Estimated by a model fitted to DFT

Calculations on Ru(10-11) (P63/mmc) on CaMoO4(001) (I41/a) with surrogate r2SCAN+rVV10 (remark: this method failed a lab check: work of separation) yield a W_sep of 1.5 J/m^2.

With surrogate r2SCAN+rVV10, we obtain for Ca2PI(10-14) (R-3m) on MgSe(100) (Fm-3m) a W_sep of 0.5 J/m^2.

With surrogate r2SCAN+rVV10, we obtain for CaGe2O5(100) (P-1) on CuInS2(103) (I-42d) a W_sep of 0.7 J/m^2.

Calculations on the CuPd(110)/Ti-terminated 312 MAX-structured Ti3SiC2(0001) interface with surrogate r2SCAN+rVV10 (remark: this method has passed no lab check, and failed one on pairs that react) yield a W_sep of 4.7 J/m^2.

With surrogate r2SCAN+rVV10, we obtain for NaHF2(11-20) (R-3m) on ZrO2(100) (P42/nmc) a W_sep of 1.2 J/m^2.

Calculations on Rb2HgO2(101) (I4/mmm) on Ge(110) (Fd-3m) with surrogate r2SCAN+rVV10 yield a W_sep of 0.5 J/m^2.

Calculations on Ac(111) (Fm-3m) on Sr2TiO4(110) (I4/mmm) with surrogate r2SCAN+rVV10 (remark: this method failed a lab check: work of separation) yield a W_sep of 1.3 J/m^2.

With surrogate r2SCAN+rVV10, we obtain for BaNb4O6(001) (P4/mmm) on Cd(10-11) (P63/mmc) a W_sep of 0.9 J/m^2.